Within ML-r²SCAN, ZnAu$_{2}$BaS$_{4}$ (space group P2/m) is found to have an estimated E$_{gap}$ of 0.68 eV.

Al–Te–Y–Mg–O glass (15.3 at.% Al, 9.8 at.% Te, 8.6 at.% Y, 5.5 at.% Mg and 60.9 at.% O) was studied in an ML model of a learned potential, where its ρ equals 4.17 g/cc.

Within ML-r²SCAN, Th2Zn17 (space group Cm) is found to have a free-carrier plasma frequency of 3.67 eV.

Within ML-r²SCAN, a-HfSiO$_{4}$ covered by crystalline Ru$_{3}$Ti (remark: a learned potential made the glass; this method failed a lab check) is found to have an effective work function of 4.54 eV.

Na$_{4}$Be$_{2}$ZnCd$_{3}$Te$_{4}$Se$_{4}$ (space group P$\bar{1}$) was studied in ML-r²SCAN (remark: without LO-TO splitting), where its highest optical phonon frequency at Γ equals 493 cm⁻¹.

Within ML-r²SCAN, Zn$_{2}$RhCuN (space group P4/mmm) is found to have an enthalpy of formation of -0.05 eV per atom.

Within ML-r²SCAN+rVV10, Si–Al–O–N glass (29.1 at.% Si, 10.2 at.% Al, 34.6 at.% O and 26.1 at.% N) (remark: a learned potential made the glass) is found to have an elastic modulus of 160 GPa.

Within ML-r²SCAN, Nb$_{35}$TlSn$_{3}$GeC$_{28}$Sb$_{10}$ (space group R3) is found to have a shear modulus μ of 50 GPa.